These calculated values have been blurred a little, so none is exact

wurtzite BeO (P63mc), B on Be's site next to F on O's site
functional: approximate HSE06 hybrid DFT
remark: B_Be–F_O can rearrange into a lower defect
binding energy (positive if they attract) (B_Be(+1) + F_O(+1) → B_Be–F_O(+2)): -1.21 eV

C-type Y2O3, substitutional Ge on the Y site complexed with substitutional N on the O site
functional: approximate HSE06 hybrid DFT
binding energy (positive if they attract) (Ge_Y(+1) + N_O(0) → Ge_Y–N_O(+1)): 1.44 eV

wurtzite GaN (P63mc), substitutional Ca on the Ga site complexed with substitutional Fe on the Ga site
functional: approximate HSE06 hybrid DFT
binding energy (positive if they attract) (Fermi level at the valence band's top): 0.42 eV

α-quartz SiO2, substitutional Hf on the Si site complexed with a Si vacancy defect
functional: approximate HSE06 hybrid DFT
remark: Hf_Si–v_Si can rearrange into a lower defect
binding energy (positive if they attract) (between neutral defects): 2.51 eV

monoclinic HfO2, substitutional N on the O site complexed with interstitial Li
functional: approximate HSE06 hybrid DFT
binding energy (positive if they attract) (between neutral defects): 4.19 eV

zinc-blende GaAs, substitutional In on the Ga site complexed with substitutional Se on the As site
functional: approximate HSE06 hybrid DFT
binding energy (positive if they attract) (Fermi level at mid-gap): 0.21 eV

2H-AlN, substitutional Ca on the Al site complexed with substitutional Ca on the Al site
functional: approximate HSE06 hybrid DFT
binding energy (positive if they attract) (Fermi level at mid-gap): -0.79 eV

tetragonal rutile SnO2, substitutional Ta on the Sn site complexed with an O vacancy defect
functional: approximate HSE06 hybrid DFT
binding energy (positive if they attract) (between neutral defects): -0.43 eV

zinc-blende InP (F-43m), substitutional Be on the In site complexed with interstitial H
functional: approximate HSE06 hybrid DFT
binding energy (positive if they attract) (Be_In(-1) + H_i(+1) → Be_In–H_i(0)): 0.93 eV

beta-Si3N4 (P63/m), substitutional B on the Si site complexed with a N vacancy defect
functional: approximate HSE06 hybrid DFT
remark: B_Si–v_N(-2) has rearranged away from the named sites
binding energy (positive if they attract) (B_Si(-1) + v_N(-1) → B_Si–v_N(-2)): -0.72 eV

ordered Hf0.5Zr0.5O2 (Pc), O vacancy defect complexed with an O vacancy defect, ordered alloy phase
functional: approximate HSE06 hybrid DFT
binding energy (positive if they attract) (between neutral defects): -0.01 eV

zinc-blende AlAs, substitutional O on the As site complexed with substitutional O on the As site
functional: approximate HSE06 hybrid DFT
remark: the host may rearrange around O_As–O_As(-2)
binding energy (positive if they attract) (O_As(-1) + O_As(-1) → O_As–O_As(-2)): 0.08 eV

zinc-blende Si0.5Ge0.5 (F-43m), substitutional B on the Ge site complexed with a Ge vacancy defect, ordered alloy phase
functional: approximate HSE06 hybrid DFT
remark: B_Ge–v_Ge(0) can rearrange into a lower defect; v_Ge(0) can rearrange into a lower defect
binding energy (positive if they attract) (between neutral defects): -0.02 eV

CuAu-type In0.5Ga0.5As, substitutional Si on the Ga site complexed with substitutional Si on the In site, ordered alloy phase
functional: approximate HSE06 hybrid DFT
remark: Si_Ga–Si_In(+2) can rearrange into a lower defect
binding energy (positive if they attract) (Si_Ga(+1) + Si_In(+1) → Si_Ga–Si_In(+2)): -0.5 eV

beta-Ga2O3 (C2/m), substitutional In on the Ga site complexed with a Ga vacancy defect
functional: approximate HSE06 hybrid DFT
remark: In_Ga–v_Ga can rearrange into a lower defect; the host may rearrange around v_Ga(-2); v_Ga can rearrange into a lower defect
binding energy (positive if they attract) (In_Ga(0) + v_Ga(-2) → In_Ga–v_Ga(-2)): 0.15 eV

wurtzite ZnO, substitutional Ag on the Zn site complexed with interstitial Li
functional: approximate HSE06 hybrid DFT
binding energy (positive if they attract) (Ag_Zn(-1) + Li_i(+1) → Ag_Zn–Li_i(0)): 0.55 eV

zinc-blende GaP (F-43m), vacancy of Ga next to a vacancy of P
functional: approximate HSE06 hybrid DFT
remark: v_Ga can rearrange into a lower defect; v_P can rearrange into a lower defect
binding energy (positive if they attract) (between neutral defects): 3.21 eV

C (Fd-3m), S on C's site next to Sn on C's site
functional: approximate HSE06 hybrid DFT
remark: S_C–Sn_C(0) has rearranged away from the named sites; the host may rearrange around S_C–Sn_C(0); S_C–Sn_C(0) may not be converged
binding energy (positive if they attract) (S_C(0) + Sn_C(0) → S_C–Sn_C(0)): 0.29 eV

diamond-cubic Ge, C at a substitutional site complexed with interstitial H
functional: approximate HSE06 hybrid DFT
binding energy (positive if they attract) (C_Ge(0) + H_i(0) → C_Ge–H_i(0)): 1.66 eV

alpha-Al2O3 (R-3c), Cl on O's site next to Ga on Al's site
functional: approximate HSE06 hybrid DFT
remark: some electrons of Ga_Al(-2) may be the host's own
binding energy (positive if they attract) (Cl_O(+1) + Ga_Al(-2) → Cl_O–Ga_Al(-1)): 1.81 eV

c-Si, Bi at a substitutional site complexed with interstitial N
functional: approximate HSE06 hybrid DFT
binding energy (positive if they attract) (Bi_Si(+1) + N_i(+1) → Bi_Si–N_i(+2)): -0.34 eV

alpha-SnO (P4/nmm), substitutional Ga on the Sn site complexed with substitutional N on the O site
functional: approximate HSE06 hybrid DFT
binding energy (positive if they attract) (between neutral defects): 0.7 eV

zinc-blende GaSb (F-43m), substitutional Be on the Ga site complexed with interstitial H
functional: approximate HSE06 hybrid DFT
binding energy (positive if they attract) (between neutral defects): 1.31 eV

monoclinic ZrO2 (P21/c), Ge on Zr's site next to a vacancy of Zr
functional: approximate HSE06 hybrid DFT
remark: the host may rearrange around Ge_Zr–v_Zr(0); the host may rearrange around v_Zr(0); v_Zr can rearrange into a lower defect
binding energy (positive if they attract) (Ge_Zr(0) + v_Zr(0) → Ge_Zr–v_Zr(0)): 0.46 eV